Machine-learning estimates, not calculations

When Ti in place of one C atom paired with a Zn atom occupying a Si site in 4H-SiC in P63mc is calculated with ML-estimated HSE06, the binding energy (positive if they attract) (Ti_C(0) + Zn_Si(-2) → Ti_C–Zn_Si(-2)) is 0.43 eV. When the As_Si-Li_i complex in c-Si is calculated with ML-HSE06, the binding energy (positive if they attract) (As_Si(+1) + Li_i(+1) + 2 e⁻ → As_Si–Li_i(0)) is 0.04 eV. When Sc on In's site next to interstitial Na in cubic InP in F-43m is calculated with estimated HSE06, the binding energy (positive if they attract) (Sc_In(0) + Na_i(+1) → Sc_In–Na_i(+1)) is 0.03 eV. When a defect pair of interstitial Na and interstitial vanadium in ferroelectric orthorhombic HfO₂ is calculated with ML-predicted hybrid DFT (HSE06), the binding energy (positive if they attract) (Na_i(+1) + vanadium_i(+1) → Na_i–vanadium_i(+2)) is -0.02 eV. We ran ML-estimated HSE06 on interstitial copper beside tellurium on the oxygen site in HfZrO4 in Pc (an ordered alloy) and found that its binding energy (positive if they attract) (Te_O(+6) + Cu_i(+2) → Te_O–Cu_i(+8)) is -1.54 eV. When potassium on the gallium site next to substitutional silicon on the gallium sublattice in wurtzite GaN is calculated with surrogate HSE06, the reaction energy gain for K_Ga(+1) + Si_Ga(+1) → K_Ga–Si_Ga(+2) is 0.28 eV. When the Hf_Al-C_i complex in α-Al2O3 is calculated with surrogate HSE06, the binding energy of the complex formed via Hf_Al(+1) + C_i(+4) → Hf_Al–C_i(+5) is -1.67 eV. We ran ML-HSE06 on the nearest-neighbour pair of P occupying one Zn site and an extra Co atom between lattice sites in wurtzite ZnO and found that its neutral complex dissociation energy is -0.05 eV. We ran ML-HSE06 on Ta substituting for W in the first coordination shell of the La_W substitutional defect in 2H-WSe2 in P63/mmc and found that its neutral binding energy is 0.72 eV. We ran estimated HSE06 on silicon on the zirconium site next to interstitial iron in monoclinic ZrO2 and found that its binding energy of the +2 complex is 1.18 eV.